Surrogate-model predictions for possibly hypothetical materials:

We ran ML-r2SCAN meta-GGA on amorphous Si56B23Al13Zr8 oxynitride with 44% N (remark: a learned potential made the glass) and found that its εs is 7.00. We ran ML-r2SCAN meta-GGA on a-Si17.7B13.8Al6.9O51.7N9.9 (remark: a learned potential made the glass) and found that its εs is 4.67. When amorphous Si51Mg30Zr19 oxide is calculated with ML-r2SCAN meta-GGA (remark: a learned potential made the glass), the εs is 8.4. When amorphous W77Sc23 oxide is calculated with ML-r2SCAN meta-GGA (remark: a learned potential made the glass), the εs is 10.7. We ran ML-r2SCAN meta-GGA on amorphous germanium-arsenic-phosphorus-selenium (10 at.% Ge, 6 at.% As, 7 at.% P and 77 at.% Se) (remark: a learned potential made the glass) and found that its εs is 8.9. We ran ML-r2SCAN meta-GGA on amorphous germanium-phosphorus (13 at.% Ge and 87 at.% P) (remark: a learned potential made the glass) and found that its εs is 10.8. When amorphous Si/Zr-doped Ta2O5 (14 cation % Si and 5 cation % Zr) is calculated with ML-r2SCAN meta-GGA (remark: a learned potential made the glass), the εs is 15.8. We ran ML-r2SCAN meta-GGA on amorphous Sn81Mg19 oxide (remark: a learned potential made the glass) and found that its εs is 14.1. We ran ML-r2SCAN meta-GGA on a-Ti-Ba-Ge-Si-O (cation ratio Ti:Ba:Ge:Si = 57:25:12:6) (remark: a learned potential made the glass) and found that its εs is 17.2. When amorphous germanium-arsenic-tellurium-selenium (8 at.% Ge, 14 at.% As, 19 at.% Te and 59 at.% Se) is calculated with ML-r2SCAN meta-GGA (remark: a learned potential made the glass), the εs is 13.2. When amorphous germanium-silicon-antimony (58 at.% Ge, 23 at.% Si and 19 at.% Sb) is calculated with ML-r2SCAN meta-GGA (remark: a learned potential made the glass), the εs is 22.4. We ran ML-r2SCAN meta-GGA on amorphous Ge50Se16Sn34 (remark: a learned potential made the glass) and found that its εs is 30.4. We ran ML-r2SCAN meta-GGA on amorphous B62Al21Ga17 oxide (remark: a learned potential made the glass) and found that its εs is 5.38. We ran ML-r2SCAN meta-GGA on amorphous In15Ga5Se48Ge32 (remark: a learned potential made the glass) and found that its εs is 21.5. When amorphous tungsten-selenium (7 at.% W and 93 at.% Se) is calculated with ML-r2SCAN meta-GGA (remark: a learned potential made the glass), the εs is 8.9. When amorphous Si51N49 oxynitride with 49% N is calculated with ML-r2SCAN meta-GGA (remark: a learned potential made the glass), the εs is 8.0. When amorphous Nb44Ta37Si16B3 oxide is calculated with ML-r2SCAN meta-GGA (remark: a learned potential made the glass), the εs is 16.3. When amorphous Sc31As8W16Se45 is calculated with ML-r2SCAN meta-GGA (remark: a learned potential made the glass), the εs is 18.5. When amorphous Zr34Sb29Ge29Al8 oxide is calculated with ML-r2SCAN meta-GGA (remark: a learned potential made the glass), the εs is 13.8. We ran ML-r2SCAN meta-GGA on a-Y35.6Sr10.6O33.3N20.4 (remark: a learned potential made the glass) and found that its εs is 19.2. When a-Si0.5N0.5:H (28 at.% H, mass density 1.956 g cm⁻³) is calculated with ML-r2SCAN meta-GGA (remark: a learned potential made the glass), the εs is 5.56. We ran ML-r2SCAN meta-GGA on niobium-arsenic metallic glass (66 at.% Nb and 34 at.% As) (remark: a learned potential made the glass) and found that its εs is 18.7. When amorphous platinum-silicon-nitrogen (9 at.% Pt, 69 at.% Si and 22 at.% N, mass density 2.387 g cm⁻³) is calculated with ML-r2SCAN meta-GGA (remark: a learned potential made the glass), the εs is 15.2. When amorphous Ti86N14 at 2.586 g/cm³ is calculated with ML-r2SCAN meta-GGA (remark: a learned potential made the glass), the εs is 16.8. When a-Si0.684C0.316:H (24 at.% H, mass density 2.045 g cm⁻³) is calculated with ML-r2SCAN meta-GGA (remark: a learned potential made the glass), the εs is 10.8. We ran ML-r2SCAN meta-GGA on a-Hf-La-Ta-O (cation ratio Hf:La:Ta = 61:31:8) (remark: a learned potential made the glass) and found that its εs is 21.1. When amorphous zinc-silicon-sulfur (58 at.% Zn, 26 at.% Si and 16 at.% S) is calculated with ML-r2SCAN meta-GGA (remark: a learned potential made the glass), the εs is 16.2. When amorphous Zr75H15Co5C5 at 2.205 g/cm³ is calculated with ML-r2SCAN meta-GGA (remark: a learned potential made the glass), the εs is 16.9. When a-Si27.6Al5.2Mg4B3.2O36.6N23.4 is calculated with ML-r2SCAN meta-GGA (remark: a learned potential made the glass), the εs is 6.64. We ran ML-r2SCAN meta-GGA on a-Ga42.9Mg3.2O26.4N27.5 (remark: a learned potential made the glass) and found that its εs is 12.4. When a-Si25.3Al13.6O41.6N19.6 is calculated with ML-r2SCAN meta-GGA (remark: a learned potential made the glass), the εs is 6.82. When amorphous germanium-silicon-phosphorus-sulfur (6 at.% Ge, 22 at.% Si, 25 at.% P and 47 at.% S) is calculated with ML-r2SCAN meta-GGA (remark: a learned potential made the glass), the εs is 6.83.